{"formula": "film of Sb(0001) on Ba3In2O6(001)", "xc": "ML-r2SCAN+rVV10 with HSE06 band edges", "remark": "this method failed a lab check", "electron barrier height [eV]": 0.24}
{"formula": "Ba2GeSe4", "sg": "Pnma", "xc": "ML-DFT-HSE06", "optical permittivity ε_opt": 5.54}